Rough figures, taken from calculations and perturbed at random

approximate HSE06 gives the Be_B-Si_As complex in cubic BAs (space group F-43m) a binding energy when E_F lies at mid-gap of -1.25 eV.
approximate HSE06 gives La occupying one Hf site as a nearest neighbour of Mg on the Hf sublattice in monoclinic HfO2 an energy released by the reaction La_Hf(-1) + Mg_Hf(-2) → La_Hf–Mg_Hf(-3) of 0 eV.
approximate HSE06 gives the In monovacancy and the P vacancy side by side in zinc-blende InP (remark: v_In can rearrange into a lower defect) a binding energy associated with v_In(-3) + v_P(+1) → v_In–v_P(-2) of 2.23 eV.
approximate HSE06 predicts that a nearest-neighbor pair of a vacant oxygen site and fluorine at an oxygen site in bixbyite Y2O3 has a stabilization energy of the pair in F_O(+1) + v_O(+2) → F_O–v_O(+3) of -0.6 eV.
approximate HSE06 predicts that the Ge_Al-S_N complex in wurtzite AlN has a neutral binding energy of 1.49 eV.
approximate HSE06 predicts that the Ga_Sn substitutional defect paired with a single Ga atom replacing Sn at nearest-neighbour distance in romarchite (SnO) has a binding energy when E_F lies at the conduction band's bottom of -0.22 eV.
approximate HSE06 gives an yttrium atom occupying a lanthanum site beside aluminum on the lanthanum site in hexagonal La2O3 (space group P-3m1) a binding energy of the -1 complex of 0.66 eV.
approximate HSE06 gives N on O's site next to N on O's site in zircon, ZrSiO4 (remark: the host may rearrange around N_O–N_O(+3)) a complex binding energy for total charge +3 of 3.74 eV.
approximate HSE06 gives H at an interstitial site and an interstitial C atom on neighbouring sites in diamond cubic Si (space group Fd-3m) a binding energy (positive if they attract) (between neutral defects) of 2.21 eV.
approximate HSE06 gives a N_O substitution beside a Hf_Al substitution in α-Al2O3 a binding energy for E_F pinned at mid-gap of 0.56 eV.
approximate HSE06 gives the nearest-neighbour configuration of N at a site normally held by O and Be substituting for Ga in β-Ga2O3 (space group C2/m) (remark: the host may rearrange around Be_Ga–N_O(+3)) a binding energy (positive if they attract) (Be_Ga(0) + N_O(+3) → Be_Ga–N_O(+3)) of 2.04 eV.
approximate HSE06 predicts that the 1NN complex of the C_N substitutional defect with one Mg atom in place of a host Si atom in beta-Si3N4 (remark: C_N–Mg_Si can rearrange into a lower defect) has a binding energy (positive if they attract) (C_N(+1) + Mg_Si(-1) → C_N–Mg_Si(0)) of 1.5 eV.